Crystal	Method	Remark	Result
P42/nmc ZrO2(100) on Pnnm OsP2(010), fit 2	ML-r2SCAN+rVV10 with HSE06 band edges	-	valence band step from OsP2 to ZrO2 -3.06 eV
PbSe(100)/PtS(100) interface	ML-r2SCAN+rVV10 with HSE06 band edges	-	valence band step from PtS to PbSe 0.29 eV
I4/mmm Ca4P2O(001) on R-3c NaNO3(0001)	ML-r2SCAN+rVV10 with HSE06 band edges	-	valence band step from NaNO3 to Ca4P2O 4.15 eV
YNiBi(110)/AcOBr(001) interface	ML-r2SCAN+rVV10 with HSE06 band edges	-	valence band step from AcOBr to YNiBi 4.29 eV
hexagonal GaN(11-20)/BaWO4(001) interface	ML-r2SCAN+rVV10 with HSE06 band edges	-	valence band step from BaWO4 to GaN 2.20 eV
KBr(100)/Si(100) interface	ML-r2SCAN+rVV10 with HSE06 band edges	-	valence band step from Si to KBr -3.12 eV
F-43m TaRuSb(100) on Pmmm KAuO2(010)	ML-r2SCAN+rVV10 with HSE06 band edges	-	valence band step from KAuO2 to TaRuSb 1.11 eV
R3m InSe(0001) on Fd-3m Si(100)	ML-r2SCAN+rVV10 with HSE06 band edges	-	valence band step from Si to InSe 0.04 eV
P63mc PbI2(0001) [4H polytype] on Fm-3m PbSe(111)	ML-r2SCAN+rVV10 with HSE06 band edges	-	valence band step from PbSe to PbI2 -2.49 eV
Rb2ZnCl4(011)/SnNb2O6(001) interface	ML-r2SCAN+rVV10 with HSE06 band edges	-	valence band step from SnNb2O6 to Rb2ZnCl4 -1.56 eV
F-43m CdS(110) on R-3m MgB9N(0001)	ML-r2SCAN+rVV10 with HSE06 band edges	-	valence band step from MgB9N to CdS -1.18 eV
Immm RbO(011) on R-3m RbLaO2(0001)	ML-r2SCAN+rVV10 with HSE06 band edges	-	valence band step from RbLaO2 to RbO 0.81 eV
Ba3W2O9(01-12)/GeSb2Te4(0001) interface	ML-r2SCAN+rVV10 with HSE06 band edges	-	valence band step from GeSb2Te4 to Ba3W2O9 -2.75 eV
MgTiO3(01-12)/Sb2S3(100) interface	ML-r2SCAN+rVV10 with HSE06 band edges	-	valence band step from Sb2S3 to MgTiO3 -2.22 eV
CaO(100)/Cu2CdSiSe4(010) interface	ML-r2SCAN+rVV10 with HSE06 band edges	-	valence band step from Cu2CdSiSe4 to CaO -0.79 eV
CuBr(110)/RbCl(100) interface	ML-r2SCAN+rVV10 with HSE06 band edges	-	valence band step from RbCl to CuBr 2.24 eV
Fm-3m HfO2(111) on I41/amd CaCrO4(100)	ML-r2SCAN+rVV10 with HSE06 band edges	-	valence band step from CaCrO4 to HfO2 0.96 eV
NaCl(100)/Mg2Sn(111) interface, fit 3	ML-r2SCAN+rVV10 with HSE06 band edges	-	valence band step from Mg2Sn to NaCl -5.54 eV
Cu2HgSiTe4(001)/GdTaO4(001) interface	ML-r2SCAN+rVV10 with HSE06 band edges	4f levels left out	valence band step from GdTaO4 to Cu2HgSiTe4 3.98 eV
AgGaSe2(101)/cubic GaN(110) interface	ML-r2SCAN+rVV10 with HSE06 band edges	-	valence band step from GaN to AgGaSe2 1.07 eV
ZnSb(001)/SrS(100) interface	ML-r2SCAN+rVV10 with HSE06 band edges	-	valence band step from SrS to ZnSb 1.82 eV
Ba2TiO4(001)/AlInP2(100) [zincblende (110)] interface	ML-r2SCAN+rVV10 with HSE06 band edges	-	valence band step from AlInP2 to Ba2TiO4 -1.93 eV
CaGa2As2(11-20)/RhF3(0001) interface	ML-r2SCAN+rVV10 with HSE06 band edges	-	valence band step from RhF3 to CaGa2As2 2.69 eV
P42/nmc HfO2(101) on Fm-3m BaO(100)	ML-r2SCAN+rVV10 with HSE06 band edges	-	valence band step from BaO to HfO2 -2.43 eV